Estimates, from a fitted model

For each compound: ML-estimated band gap [electron-volts]; ML-estimated polycrystalline shear modulus [GPa]; ML-estimated thermal conductivity [W/(m K)]
Lu0.82Yb0.18VO4 = 3.73 55 5.9
K2SnBr3F3 = 3.21 8.5 0.88
ZrCuN2 = 1.41 79 12.0
HgSnGeSe4 = 1.46 15.3 0.55
Cs4SnTe3S3 = 1.76 7.5 0.461
Cu2CdGe0.7Sn0.3Se4 = 1.14 22.5 1.83
Zn0.93Ca0.07O = 3.28 39.6 9.9
Cs4GeS4 = 3.23 7.0 0.57
SmNaO3 = 4.05 36.5 1.74
Nd3InO6 = 4.26 54 3.56
Cs3HgI5 (Pnma) = 3.06 4.40 0.358
Cu2ZnSn0.81Si0.19Se4 = 1.14 26.0 2.69
Be0.5Zn1.5NCl = 3.82 37.6 3.93
Sb0.1Se2O4.9 = 3.15 12.5 2.14
GdH6N2Cl3 = 5.24 12.1 1.47
RbNbGeO5 = 3.74 44.4 1.66
K0.9Na0.1SbP2S6 = 2.78 9.9 0.98
Sr5Ho1.2Au0.8O8 = 2.80 55 1.73
KNbAg2S4 (Ama2) = 2.36 9.9 0.69
CsPbBr0.15Cl2.85 = 2.94 8.7 0.377
YbSmS3 = 1.77 35.9 1.33
Ca4P2S = 1.92 34.1 2.23
Cd3Hg1.25Mg0.75S4Se = 1.88 16.6 1.20
Cs3Sb1.5Bi0.5Cl9 = 2.82 7.6 0.323